Estimated by a model fitted to DFT

estimated HSE06 predicts that the first-neighbour pair formed by one Be atom in place of a host Ga atom and the La-on-Ga substitution in wurtzite GaN (space group P63mc) (remark: shallow levels aren't counted) has a ε(+1/0) above the valence band maximum of 0.37 eV.
estimated HSE06 gives Cl at a site normally held by O directly beside N substituting for O in rock-salt MgO (remark: shallow levels aren't counted) a transition level above valence band (+2/+1) of 0.83 eV.
ML-HSE06 gives In substituting for Si adjacent to the In-on-C substitution in beta-SiC (remark: shallow levels aren't counted) a E(0/-1) − E_VBM of 1.65 eV.
ML-estimated HSE06 gives Ag on Sn's site next to Ga on Sn's site in litharge-type SnO (remark: shallow levels aren't counted) a E(-1/-2) − E_VBM of 0.49 eV.
estimated HSE06 gives Mo on Hf's site next to Sn on Hf's site in HfO2 (space group Pca21) (remark: shallow levels aren't counted) an energy of the +2/+1 transition above the valence band top of 2.8 eV.
estimated HSE06 predicts that a complex of a vacant aluminum site and a sodium atom at an interstitial site in wurtzite AlN (space group P63mc) (remark: shallow levels aren't counted) has a +1/0 thermodynamic level (from VBM) of 1.07 eV.
ML-estimated HSE06 predicts that Be on Sn's site next to Ta on Sn's site in rutile SnO2 (remark: shallow levels aren't counted) has a E(+1/0) − E_VBM of 0.67 eV.
ML-predicted HSE06 predicts that Nb at a site normally held by Si directly beside one Ge atom in place of a host Si atom in beta-Si3N4 (remark: shallow levels aren't counted) has a -1/-2 level relative to the VBM of 4.57 eV.